Estimated by a model fitted to DFT

1. monoclinic HfO2 (P21/c), Mo on Hf's site next to interstitial vanadium (V, which isn't a vacancy): ML-estimated HSE06 hybrid DFT (remark: shallow levels aren't counted) (+4/+3) defect level above the top of the valence band 2.03 eV
2. MgO (Fm-3m), nearest-neighbor pair of a missing Mg atom and Zn replacing a Mg atom: estimated HSE06 energy gain upon Zn_Mg(0) + v_Mg(-1) → Zn_Mg–v_Mg(-1) 0.86 eV
3. bixbyite In2O3 (Ia-3), Li_In substitutional defect adjacent to the Zr-on-In substitution: estimated HSE06 binding energy at E_F = the host's own trapped hole's level -0.04 eV
4. ZnO, diffusing Cr interstitials in the +2 charge state, wurtzite: estimated HSE06 diffusion barrier 0.98 eV